Every entry in this file is a machine-learned estimate of what the listed functional would return, not a calculated or measured result. Some random noise has been added.

Using ML-estimated r2SCAN+rVV10, we find that the relaxed work of adhesion for the Cu(111)/orthorhombic perovskite-type LaGaO3(100) interface with 3.1 atoms/nm² of S (remark: this method failed a lab check: a work of adhesion's change between two substrates) is 1.1 J/m².
Applied to Pt at a site normally held by Si with an interstitial Ru atom as its nearest neighbour in SiGe, ML-estimated HSE06 gives the neutral-pair binding energy as 1.6 eV.
With exchange and correlation described by ML-estimated HSE06, the neutral-pair binding energy for the Na-on-Mg substitution and a single Al atom replacing Mg on neighbouring sites in MgO (Fm-3m) is 5.90 eV.
Density functional theory with ML-estimated r2SCAN puts the dopant segregation energy (positive if the dopant prefers the semiconductor interior to every interface site) for the NiGe/Si(111) interface with an extra Fe atom between lattice sites (remark: an idealized interface) at -2.0 eV.
In ML-estimated HSE06, the total binding energy (energy released on assembling the neutral cluster from isolated neutral defects) associated with a vacancy whose nearest neighbours include three Ge and one Mg in Si (Fd-3m) is about 3.8 eV.
The table lists the ML-estimated r2SCAN solute segregation energy (energy with the dopant at its preferred interface site less that with it in the semiconductor) for Be substituting for Ge at an interface site in the WGe2/Ge(111) stack (remark: an idealized interface) as about -1.2 eV.
In the ML-estimated r2SCAN+rVV10 description of K(110)/Sc-ended aluminium diboride-type ScB2(0001) with 11.7 Zr atoms per square nanometre between film and substrate (remark: this method has passed no lab check, and failed one on pairs that react), the work of separation (relaxed, with the impurity staying on whichever surface gives the lower energy) is 0.8 J/m².
In the case of one C atom in an interstitial position at the interface of Si(001) with an overlayer of Lu5Si3 (remark: an idealized interface), the minimum segregation energy (interface minus semiconductor interior, at the most favourable site) from ML-estimated r2SCAN is -2.01 eV.
Note on Li occupying one B site paired with the Sb-on-B substitution at nearest-neighbour distance in bulk hexagonal BN: pairing energy (isolated neutral defects minus neutral pair, positive if bound) with ML-estimated HSE06 is 5.2 eV.
ML-estimated HSE06 defect-defect binding energy for Sn at a site normally held by Si adjacent to the Pt-on-Ge substitution in SiGe (F-43m) (remark: all defects neutral): about 0.26 eV.
The work of separation after relaxation that ML-estimated r2SCAN+rVV10 assigns to NiAl(110)/fluorite-type CoSi2(110) with H at an areal density of 10.0 nm^-2 between film and substrate (remark: this method has passed no lab check, and failed one on pairs that react) is 1.3 J/m2.
In the case of an extra Cl atom between lattice sites trapped by a dopant-vacancy complex of composition SeV in germanium (remark: all defects neutral), the interstitial trapping energy from ML-estimated HSE06 is 2.5 eV.
With the ML-estimated r2SCAN functional, the segregation energy per dopant atom for the Zn_i defect at the buried interface of ZrSi2 (C49)-covered SiGe(001) (remark: an idealized interface) works out to -1.74 eV.
For the P_Ge substitutional defect and the Ba_Ge substitutional defect in adjacent positions in the SiGe lattice, the defect-pair binding energy (all species neutral, positive for attraction) at the ML-estimated HSE06 level of theory is about 1.76 eV.
ML-estimated HSE06 pair binding strength (energy by which the neutral pair lies below its separate neutral constituents) for monoclinic HfO2 containing Ru at a site normally held by Hf and an interstitial Ru atom as nearest neighbours: 4.54 eV.
